Provenance: each value below was estimated by a machine-learned model emulating the named method, and none was calculated or measured. Some random noise has been added.

Turning to an interface holding 3.7 atoms of C per square nanometre between Cd(0001) and Al-terminated Ti₂AlN(0001) (remark: this method has passed no lab check, and failed one on pairs that react), the estimated r²SCAN+rVV10 separation energy per unit area (after relaxation, impurity kept on the side that minimizes the energy) amounts to 1.0 J/m².
According to estimated r2SCAN, the relaxed work of adhesion for the interface between In(101) and HfC(110) containing S at a coverage of 1.05 ML (remark: not checked against measurements) equals 0.51 J/m².
In this work, the work of separation after relaxation for In(101) bonded to VSi-terminated V₃Si(001) with C at an areal density of 11.9 nm^-2 in between (remark: this method has passed no lab check, and failed one on pairs that react) at the estimated r²SCAN+rVV10 level is 1.03 J/m².
With exchange and correlation described by estimated r²SCAN+rVV10, the relaxed work of adhesion for Bi(0001) in contact with ZnO(10-10) across an interface containing 1.3e15 atoms/cm² of P (remark: this method failed a lab check: a work of adhesion's change between two substrates) is 0.64 J/m².
The value we adopt for the estimated r2SCAN work of separation after relaxation of an interface holding F at a coverage of 0.89 ML between Sb(0001) and TaN-terminated ε-TaN-type TaN(11-21) (remark: not checked against measurements) is 0.12 J/m².
In this work, the relaxed adhesion energy (work per area to split the interface, minimized over which surface keeps the impurity) for the NiAl(110)/Sc₂O₃(110) junction incorporating 13.2 atoms/nm² of B (remark: this method failed a lab check: a work of adhesion's change between two substrates) at the estimated r²SCAN+rVV10 level is about 1.8 J/m².
According to estimated r2SCAN, the film-substrate work of separation (including relaxation, with the impurity remaining on the surface where it is more stable) for Pb(001) deposited over an amount of C equivalent to 3/4 ML on Ti-terminated Ti₂AlC(0001) (remark: not checked against measurements) equals about 1.6 J/m².
